# Predictions of a model fitted to DFT for real and hypothetical materials (not simulated directly)

Q: What does ML-r2SCAN give for SnPd$_8$Ge$_2$ (No. 71)?
A: The width of the hyperbolic frequency range is 0.00 eV.

Q: What does ML-r²SCAN+rVV10 give for CuGdRaTe$_2$Se (No. 63)?
A: The mean-field ordering temperature is 6 K.

Task: estimate the ML-r²SCAN shifted to the HSE06 gap result for Cu$_2$Mg$_2$CeLaTe$_3$Se$_3$ (No. 11).
Answer: photon energy at which the direct absorption coefficient reaches 1 μm⁻¹ 2.1 eV

Task: estimate the ML-r2SCAN result for Ba2Sn5Ge (I4mm).
Answer: width of the hyperbolic frequency range 0.00 eV

Task: estimate the ML-r2SCAN result for PtCo$_5$ (No. 65).
Answer: C$_{13}$ 174 GPa

Task: estimate the ML-r2SCAN result for NbNi4Ti (F-43m).
Answer: T$_{lum}$ (film thickness 10 nm) 17 %

Q: What does ML-r²SCAN+rVV10 give for P42/mnm TaO2(100) on Imma SiB3(110)?
A: The smallest cross-interface atomic separation is 1.4 angstrom.

Task: estimate the ML-r2SCAN result for Ga$_3$Nb$_{12}$P (No. 47).
Answer: maximum plasma frequency 3.4 eV

Task: estimate the ML-r2SCAN result for SnPtMg$_2$Ba (No. 107).
Answer: Q$_{LSP}$ (−ε′/ε″) at 633 nm 0.2

Task: estimate the ML-r2SCAN result for Mn$_5$Si$_3$O$_{12}$ (No. 15).
Answer: C$_{11}$ 206 GPa

Q: What does ML-r²SCAN with HSE06 band edges give for a vacancy on the zinc sublattice in Zn$_7$SrSe$_8$ (No. 216) (in the growth that favours it most) (remark: further charges may be stable)?
A: The energy of formation for net charge +1 with the electron chemical potential at the VBM is 1.8 eV.

Task: estimate the ML-r2SCAN result for Ge$_2$RhZn$_6$ (No. 164).
Answer: θ$_D$ 237 K

Q: What does ML-r2SCAN give for Y$_2$Al$_4$CoLa$_2$ (No. 139)?
A: The minimum reflectance of the dip is 49 %.

Q: What does ML-r2SCAN give for Gd2TiO4Te (Pbcm) (at 300 K)?
A: The κ$_{lat}$ is 3.1 W m-1 K-1.

Task: estimate the ML-r²SCAN+rVV10 result for B17H16O (P21).
Answer: valence-band separation E$_{v1}$ − E$_{v2}$ 0.00 eV

Q: What does ML-r2SCAN give for ZnIr$_4$Sc (No. 216)?
A: The Young modulus is 201 GPa.